Estimates, from a fitted model

Columns: ML-estimated melting temperature [kelvin]; ML-estimated maximum zone-centre phonon frequency [cm-1]; ML-estimated bulk modulus K [GPa]
MgSi: 1164, 371, 61
Ag3SeCl: 889, 229, 47.0
K2Pt3Se4: 1085, 243, 22.1
ZnH2I4: 388, 1320, 9.6
NaP2As3Se10: 675, 434, 19.8
Rb3LaPb2I10: 798, 134, 11.8
OBr (Aea2): 254, 731, 8.8
YbTlO2: 1713, 512, 89
K2PrTeBr9: 724, 214, 13.3
LuCuN2 (Cmcm): 1629, 714, 155
Tb3CdI9Br2: 878, 181, 16.7
HSbO3 (R-3): 1118, 2162, 69
Li2KSb: 1066, 337, 21.3
Rb2GdBr5: 912, 178, 15.7
Ta7Co6: 1992, 326, 241